crystal; theory; remark; result
In0.6875Ga0.3125As/Al0.5Ga0.5As grown on Al0.75Ga0.25As(001); ML-HSE06 with spin–orbit coupling; this method failed a lab check; conduction-band edge of Al0.5Ga0.5As above that of In0.6875Ga0.3125As 0.91 eV
In0.1875Ga0.8125P0.625Sb0.375/In0.3125Al0.0625Ga0.625P grown on Si0.5Ge0.5(001); ML-HSE06 with spin–orbit coupling; this method failed a lab check; conduction-band edge of In0.3125Al0.0625Ga0.625P above that of In0.1875Ga0.8125P0.625Sb0.375 0.00 eV
Al0.1875Ga0.8125As/GaAs0.8125Sb0.1875 grown on GaP(001); ML-HSE06 with spin–orbit coupling; this method failed a lab check; conduction-band edge of GaAs0.8125Sb0.1875 above that of Al0.1875Ga0.8125As -0.13 eV
In0.3125Ga0.6875As0.1875Sb0.8125/Al0.5625Ga0.4375As0.0625Sb0.9375 grown on InAs(110); ML-HSE06 with spin–orbit coupling; this method failed a lab check; conduction-band edge of Al0.5625Ga0.4375As0.0625Sb0.9375 above that of In0.3125Ga0.6875As0.1875Sb0.8125 0.65 eV
CdSe/Zn0.1875Cd0.8125Se0.375Te0.625 grown on InP(001); ML-HSE06 with spin–orbit coupling; this method failed a lab check; conduction-band edge of Zn0.1875Cd0.8125Se0.375Te0.625 above that of CdSe 0.52 eV
Al0.0625Ga0.9375N/In0.125Ga0.875N on GaN(0001); ML-HSE06 with spin–orbit coupling; this method failed a lab check; conduction-band edge of In0.125Ga0.875N above that of Al0.0625Ga0.9375N -0.43 eV
In0.1875Ga0.8125As/Al0.1875Ga0.8125As0.75P0.25 grown on GaAs(001); ML-HSE06 with spin–orbit coupling; this method failed a lab check; conduction-band edge of Al0.1875Ga0.8125As0.75P0.25 above that of In0.1875Ga0.8125As 0.45 eV
AlAs0.5625Sb0.4375/Al0.6875Ga0.3125As grown on AlAs0.625Sb0.375(001); ML-HSE06 with spin–orbit coupling; this method failed a lab check; conduction-band edge of Al0.6875Ga0.3125As above that of AlAs0.5625Sb0.4375 -0.11 eV
Hg0.375Cd0.625Te/In0.5Ga0.5Sb grown on CdTe(110); ML-HSE06 with spin–orbit coupling; this method failed a lab check; conduction-band edge of In0.5Ga0.5Sb above that of Hg0.375Cd0.625Te -0.20 eV
In0.125Al0.6875Ga0.1875As/Al0.6875Ga0.3125As grown on GaAs(001); ML-HSE06 with spin–orbit coupling; this method failed a lab check; conduction-band edge of Al0.6875Ga0.3125As above that of In0.125Al0.6875Ga0.1875As 0.03 eV
In0.125Al0.875P/Al0.9375Ga0.0625As grown on GaAs(001); ML-HSE06 with spin–orbit coupling; this method failed a lab check; conduction-band edge of Al0.9375Ga0.0625As above that of In0.125Al0.875P 0.35 eV
In0.3125Ga0.6875As/InP grown on InP(110); ML-HSE06 with spin–orbit coupling; this method failed a lab check; conduction-band edge of InP above that of In0.3125Ga0.6875As 0.35 eV